Compound  Space group  System  Theory  Remark  Result
amorphous Sb oxide  -  -  ML-r²SCAN+rVV10  a learned potential made the glass  formation energy per atom (E$_{form}$) -1.4 eV atom⁻¹
RhBiCoGaCa  P6$_3$/mmc, No. 194  -  ML-r2SCAN  -  free-carrier plasma frequency 2.9 eV
PbCs$_4$F$_6$  R-3c, No. 167  -  ML-HSE06  -  clamped-ion dielectric permittivity ε(∞) 2.4
glassy silicon tantalum aluminum oxynitride (Ta/(Si+Ta+Al) = 0.27, Al/(Si+Ta+Al) = 0.11, N/(N+O) = 0.32)  -  -  ML-r2SCAN  a learned potential made the glass  formation energy per atom (ΔE$_f$) -2.2 eV atom⁻¹
glassy Hf$_{0.51}$Se$_{0.36}$S$_{0.08}$Ga$_{0.05}$  -  -  ML-r²SCAN+rVV10  a learned potential made the glass  volumetric mass density 10.3 g/cc
Cs4Ag6S13  C2/c  -  ML-r2SCAN  -  effective mass (holes) 3 m0
lead(001) coating on tantalum hemicarbide (01−12)  -  -  ML-r²SCAN+rVV10  this method failed a lab check  interfacial cleavage energy 2.2 J/m2
In$_3$Sc$_4$H  R-3m, No. 166  -  ML-r2SCAN  -  estimated energy band gap 0.0 eV
In$_{0.125}$Al$_{0.875}$As$_{0.9375}$Sb$_{0.0625}$/cadmium selenide heterojunction, coherently strained to (001)-oriented InP  -  -  ML-HSE06 with spin–orbit coupling  this method failed a lab check  CBM of CdSe relative to In$_{0.125}$Al$_{0.875}$As$_{0.9375}$Sb$_{0.0625}$ -0.9 eV
GaAs$_{0.8125}$P$_{0.1875}$/In$_{0.125}$Al$_{0.3125}$Ga$_{0.5625}$As heterojunction, coherently strained to (110)-oriented GaAs  -  -  ML-HSE06 with spin–orbit coupling  this method failed a lab check  CBM of In$_{0.125}$Al$_{0.3125}$Ga$_{0.5625}$As relative to GaAs$_{0.8125}$P$_{0.1875}$ 0.1 eV
ZnSnTeO6  Pm  -  ML-r²SCAN, quasi-harmonic to first order  -  mean linear thermal expansion coefficient at room temperature from r2SCAN 6 ×10⁻⁶ K⁻¹
amorphous Li50In21Pd15W14 oxide  -  -  ML-r2SCAN  a learned potential made the glass  static dielectric constant 14
Ag2Ga2TeSe3  C2  Sr on Ag's site  ML-HSE06  further charges may be stable  trap level E$_t$ − E$_v$ (1+/0) 1.4 eV
bilayer of MnBi$_2$Se$_4$  -  -  ML-r²SCAN+rVV10  this method failed a lab check  reversible work of separation per unit interface area 0.30 J/m2
MgSe  F-43m  -  ML-r2SCAN  -  mean linear CTE at room temperature 6 ×10⁻⁶ K⁻¹
SrHfSi2O7  P21/c  -  ML-r2SCAN  -  electron effective mass 0.6 m0